## Na2HgSi2S6 (Cc)
ML-r²SCAN results
estimated minimum direct band gap with spin-orbit coupling: 2.79 eV